## B7H5N3O [No. 14]
ML-r²SCAN+rVV10 results
effective mass of electrons along the crystallographic c axis: 3.0 m_e

## ordered ZnTe0.75Se0.25 [No. 31]
ML-HSEsol results
estimated E_g^dir: 2.22 eV

## LiZnAs2 [No. 122]
an ML model of an independent-particle absorption spectrum (r²SCAN+rVV10, shifted to HSE06's gap) results
refractive index at 589 nm: 3.49

## MgCu2Se2O10H2 [No. 12]
ML-r²SCAN results
F_vib including zero-point energy at 50 K: 102.2 meV/atom